Estimates, from a fitted model

Columns: ML-estimated band gap [eV]; ML-estimated modulus of rigidity [GPa]
B<sub>0.5</sub>In<sub>0.5</sub>P: 1.79 58
CaGeN<sub>2</sub>: 3.71 64
Mn0.8Co0.2Re2O8: 2.66 21
Sr<sub>3</sub>Dy<sub>2</sub>Cl<sub>2</sub>O<sub>5</sub>: 5.22 41
K<sub>3</sub>Tb(AsS<sub>4</sub>)<sub>2</sub>: 2.24 10
Pb<sub>0.15</sub>Sn<sub>0.8</sub>Se<sub>0.2</sub>Te<sub>0.85</sub>: 0.13 21
SnCdAg<sub>2</sub>S<sub>4</sub>: 1.82 15
BaIn2CoS5: 1.75 22
InBi2Te2S2: 0.53 16
Ba<sub>3</sub>Mg<sub>0.98</sub>Cu<sub>0.02</sub>IrO<sub>6</sub>: 0.87 45
Ba3Sm2TeO9: 4.08 67
Ag<sub>2</sub>PdSe<sub>3</sub>: 0.58 14
BaPt(AsO<sub>4</sub>)<sub>2</sub>: 2.49 31
BeGeP2 (I-42d): 1.84 66
BaSnAs<sub>2</sub>: 0.67 21
Cs<sub>2</sub>AgBi<sub>0.77</sub>Sb<sub>0.23</sub>Br<sub>6</sub>: 2.14 9
KCu<sub>2</sub>Nb<sub>0.92</sub>V<sub>0.08</sub>S<sub>4</sub> (No. 40): 2.09 15
Ge<sub>3</sub>Li<sub>4</sub>S<sub>20</sub>Sb<sub>4</sub>Sr<sub>6</sub>: 2.42 19
LiSiAg2AsS5: 2.51 16
H<sub>0.08</sub>Cs<sub>0.92</sub>TaB<sub>2</sub>O<sub>6</sub>: 4.46 35
NbReO<sub>4</sub>: 1.03 100
Cu2ZnSnS0.4O3.6: 1.50 35
AlLi0.75Na2.25Te3: 2.57 9
Cd<sub>3</sub>In<sub>2</sub>NiO<sub>7</sub>: 2.36 51